Estimates, from a fitted model

compound | ML-estimated elastic constant C11 [GPa]
DyHoAs2: 174
CoCl: 70
TbFe₂Al₂C: 255
Au₀.₉₅Rh₀.₀₅: 207
LaRu₄Bi₁₂: 123
V0.84Al0.16: 219
Zr8Fe8Co6Si17: 316
Sc₀.₈Mg₀.₂: 86
YNi₂B₂Si: 283
Mg₃NiO₄: 316
CaLiH₃: 112
Ag₂Bi₂B₂O₇: 109
Zr₀.₉₉Nb₀.₀₁C₀.₉₄: 469
Rb₃InTe₃: 23.5
ZnSNi2: 166
PdNi7: 247
Br₃CdK: 34.7
Sc0.7Hf0.3C0.94 (Fm-3m): 367
Nd2Ti2Te7: 86
Tb₃Zr₂Ni₇: 163
Al₁.₀₁Co₀.₁₂₃₈Si₀.₃₇₁₂Ni₀.₄₉₅: 240
Tb₁.₃Er₀.₇Ni₁.₇₈In (P4/mbm): 130
RbSnI5: 14.8
LaCoF₅: 120